Calculated results with some random noise added

- GaN, As-F pair (As_N–F_i): approximate HSE06 (remark: the host may rearrange around As_N–F_i(+1); As_N–F_i can rearrange into a lower defect) charge-state transition level (-/+) referenced to the VBM 1.06 eV
- cubic Y2O3 (space group #206), Zr-vacancy pair (Zr_Y–Vac_O): approximate HSE06 charge-state transition level (0/+) referenced to the VBM 4.29 eV